Machine-learning estimates for known or invented materials (not simulated directly)

Calculations on CaSb2O4 (Pbcm) with ML-r²SCAN yield a static relative permittivity of 11.4. Calculations on Ca2 La1 Zn3 (P4/mmm) with ML-r2SCAN, quasi-harmonic to first order yield a r²SCAN orientation-averaged coefficient of linear thermal expansion at room temperature of 17.8 10⁻⁶/K. Calculations on enargite-type Cu₃SbS₄ with ML-r2SCAN+rVV10 yield an E_f of -0.29 eV atom⁻¹. Calculations on C₂₃H₂₈N₂O₅ (C2) with ML-r2SCAN+rVV10 yield an E_f of -0.22 eV atom⁻¹.